Surrogate-model predictions

Crystal & Theory & Remark & Work of separation [J/m^2] \\
\hline
Nb$_3$Sn(110) (Pm$\bar{3}$n)/Na(100) (Im$\bar{3}$m) interface & surrogate r2SCAN+rVV10 & - & 1.18 \\
Fm-3m ScSe(100) on P63/mmc La(0001) & surrogate r2SCAN+rVV10 & - & 1.35 \\
BaZnF$_4$(010) (Cmc2$_1$)/PrOCl(001) (P4/nmm) interface & surrogate r2SCAN+rVV10 & - & 0.36 \\
Fm-3m PtIn2(111) on F-43m InAs(111)A & surrogate r2SCAN+rVV10 & this method failed a lab check: work of separation & 1.13 \\